Output of a DFT surrogate (not simulated directly).

ML-HSE06+D3 run on Cd4Ni3HgS8 (space group C2/c) finished: electronic dielectric constant = 7.40
ML-r2SCAN+U and HSE06 run on Fr2LuCrMo4O16 (space group P1) finished: electronic dielectric constant = 3.27
ML-r2SCAN and r2SCAN+rVV10 run on MgBeSi2Sn2As4P14 (space group P-1) finished: electronic dielectric constant = 11.0
ML-r2SCAN meta-GGA run on Cu2MnGeSe2S2 (space group P-31c) finished: electronic dielectric constant = 9.8
ML-HSE06 hybrid DFT run on CuAuBr5 (space group P-1) finished: electronic dielectric constant = 5.65
ML-r2SCAN meta-GGA run on Sr2Sc2O5 (space group Pbam) finished: optical dielectric constant calculated with r2SCAN = 3.86
ML-r2SCAN meta-GGA run on Rb2PaF7 (space group C2/c) finished: electronic dielectric constant = 2.42
ML-r2SCAN meta-GGA run on NaNdO2 (space group I41/amd) finished: optical dielectric constant calculated with r2SCAN = 3.62